# A fitted model's guesses (not first-principles results)

| compound | space group | theory | largest gap in the vibrational density of states (VDOS) [cm^-1] |
|---|---|---|---|
| tetragonal AgZn2InS4 | I-42m | ML-DFT-r2SCAN | 46 |
| rhombohedral Hf7Zr2Si2C2 | R32 | ML-DFT-r2SCAN | 222 |
| hexagonal Ti4Zn3 | P6/mmm | ML-DFT-r2SCAN | 1 |
| monoclinic ZnNiSi2O6 | C2/c | ML-r²SCAN+U | 103 |
| rhombohedral AgZnAsS4 | R3m | ML-DFT-r2SCAN | 40 |
| orthorhombic Sm2S3 | Pnma | ML-DFT-r2SCAN | 7 |
| Sr3GaN3 | Cmce | ML-r²SCAN+rVV10 | 45 |
| trigonal HfSc7 | P3m1 | ML-DFT-r2SCAN | 0 |
| Y2Al | P63/mmc | ML-DFT-r2SCAN | 30 |
| triclinic KZr2AuSe4 | P-1 | ML-r²SCAN+rVV10 | 2 |
| Rb3SiTe3 | C2/m | ML-r²SCAN+rVV10 | 157 |
| monoclinic Os3As2S4 | P2_1/c | ML-r²SCAN+rVV10 | 27 |
| monoclinic C6H8CdCl2N2 | P2_1/m | ML-r²SCAN+rVV10 | 1446 |
| LiCS2 | P21 | ML-DFT-r2SCAN | 441 |
| cubic CuLi5O8 | F-43m | ML-DFT-r2SCAN | 50 |
| tetragonal Na3MoO4F | P4/nmm | ML-DFT-r2SCAN | 382 |
| Pd3AuCl3O2F4 | P3m1 | ML-DFT-r2SCAN | 104 |
| monoclinic Y2Se2S | C2/m | ML-r²SCAN+rVV10 | 7 |
| LaSbS3 | P1 | ML-r²SCAN+rVV10 | 13 |
| monoclinic Rb3Ho2Nb3Br12O6 | C2 | ML-DFT-r2SCAN | 260 |
| monoclinic La2CuNiO6 | P2_1/c | ML-r²SCAN+U | 0 |
| ZnMn2O4 | I41/amd | ML-r²SCAN+U | 2 |
| tetragonal HfGeO4 | I4_1md | ML-DFT-r2SCAN | 17 |
| orthorhombic CsRbC4N6 | Immm | ML-DFT-r2SCAN | 866 |
| monoclinic La2InNiO6 | P2_1/c | ML-r²SCAN+U | 9 |
| tetragonal Ac2MgSiN4 | I-4 | ML-r²SCAN+rVV10 | 76 |
| La4Gd2Sn3S4O8 | P-1 | ML-DFT-r2SCAN | 2 |
| TlBC4N4 | I41/a | ML-DFT-r2SCAN | 1510 |
| LiVO2 | Cm | ML-DFT-r2SCAN | 0 |
| τ-V2Co21B6 | - | ML-DFT-r2SCAN | 120 |
| monoclinic CaAmS2I4 | C2/m | ML-r²SCAN+rVV10 | 163 |
| orthorhombic BaY2Se4 | Pnma | ML-r²SCAN+rVV10 | 2 |